crystal	symmetry	functional	lowest plasma frequency [eV]
NiSi	Pmmn	ML-r²SCAN	4.41
YZrV2Sb2	I4mm	ML-r²SCAN	1.57
YTaRu	I-4m2	ML-r²SCAN	2.78
Ba2MgAg6Ga	R-3m	ML-r²SCAN	2.95
YIrGa4Al	P4/mmm	ML-r²SCAN	4.22
BiV2S4	P-3m1	ML-r²SCAN	0.78
TaGa4Ni3Ru5Rh	P4/mmm	ML-r²SCAN	2.56
SrZn3Sn3	R-3m	ML-r²SCAN	2.28
Zr3Ru3Ge2Si	P-62m	ML-r²SCAN	1.71
TaMn2Ag6	Fmmm	ML-r²SCAN	3.15
V12NiSn3	Pmmm	ML-r²SCAN	1.25
Ba6Se3Bi	P2_1/m	ML-r²SCAN	0.48